Estimates, from a fitted model

For each compound: ML-estimated shear wave velocity [km·s⁻¹]; ML-estimated room-temperature thermal conductivity [W/(cm K)]; ML-estimated highest optical phonon frequency [cm⁻¹]
Rh4MoAlLiO11 | 3.23, 0.0478, 790
Ni0.93S0.3O0.7 | 3.26, 0.105, 518
EuI3 | 1.26, 0.0095, 144
PdTlS2 | 1.46, 0.0218, 354
PtK2As2 [Cmcm] | 1.62, 0.0121, 297
SrLi4SbAs | 2.92, 0.0260, 392
Ni0.94B0.06 [Fm-3m] | 3.14, 0.73, 431
K0.9Tl0.1MnTe2 | 1.42, 0.0166, 201
ScBr3 | 1.66, 0.0170, 283
Tm8S9 [R-3m] | 2.49, 0.289, 277
GeTe3Bi | 1.50, 0.0071, 255
Ba0.82La0.18Co1.89As2 [I4/mmm] | 2.53, 0.105, 272
Zn0.8Ni0.2F2 | 2.80, 0.0369, 540
Pb2Zr | 1.75, 0.146, 153
Lu2KF7 | 2.50, 0.0273, 511
Pt12Se | 1.64, 0.221, 196
BaGaNi2 | 1.90, 0.170, 251
SrFe1.5Co0.5As2 | 2.45, 0.0222, 277
Cr0.8Fe0.2F3 [R-3c] | 3.27, 0.0339, 649
Mn4TbGe8 | 2.99, 0.062, 292
AlGe | 3.09, 0.103, 332
ITaO3 [Pbcm] | 2.24, 0.0303, 837
As3Ge2Mg2Sb [C2] | 2.40, 0.0472, 317
Bi3Al5O12 | 3.35, 0.054, 905
GdOPt | 2.11, 0.127, 404
Cu2Ga0.04Ge0.96Se3 [Imm2] | 2.03, 0.0172, 284
KAs2 | 1.65, 0.0118, 289
MoBaS4 | 1.78, 0.0177, 505
SiZn2H2Se5 | 2.01, 0.0162, 1549
Pb2Zr3 | 2.23, 0.063, 217
Al0.2Ga0.8As0.16P0.84 | 3.57, 0.157, 434
InTa4S8 | 2.41, 0.0209, 441